Rough figures, taken from calculations and perturbed at random.

We consider Ag on Zn's site next to Li on Zn's site in wurtzite ZnO (P63mc), for which the approximate DFT (r2SCAN) minimum computed energy of the pair at 4.56 Å relative to the pair at its shortest separation (total charge -2) is about -0.09 eV.
With the approximate DFT (r2SCAN) functional, the minimum computed energy of the pair at 4.84 Å relative to the pair at its shortest separation (total charge 0) for Vac_Sr-Vac_O in antiferrodistortive strontium titanium trioxide (remark: sensitive to the host's soft mode; the perfect host can distort, which the reference lacks) works out to -0.11 eV.
For the minimum computed energy of the pair at 4.76 Å relative to the pair at its shortest separation (total charge +4) of a vacancy of O next to a vacancy of O in monoclinic HfO2 (P21/c), approximate DFT (r2SCAN) yields 0.0 eV.
This section concerns Vac_O-In_Hf in monoclinic hafnium(IV) oxide (P2_1/c, No. 14), whose minimum computed energy of the pair at 4.28 Å relative to the pair at its shortest separation (total charge +1) in approximate DFT (r2SCAN) is about 0.51 eV.
According to approximate DFT (r2SCAN), the minimum computed energy of the pair at 3.38 Å relative to the pair at its shortest separation (total charge +1) for O_N-Ge_Si in β-trisilicon tetranitride equals about 0.04 eV.
For F_O-C_O in bixbyite diindium trioxide (Ia-3, No. 206), the approximate DFT (r2SCAN) minimum computed energy of the pair at 4.54 Å relative to the pair at its shortest separation (total charge -1) is 0.46 eV.
According to approximate DFT (r2SCAN), the minimum computed energy of the pair at 4.27 Å relative to the pair at its shortest separation (total charge -2) for N_O-Al_Zr in monoclinic zirconium(IV) oxide equals about -0.1 eV.
For reference, the approximate DFT (r2SCAN) minimum computed energy of the pair at 3.56 Å relative to the pair at its shortest separation (total charge -2) for Mg_C-Ge_C in C (carbon) (Fd-3m, No. 227) is about -1.32 eV.
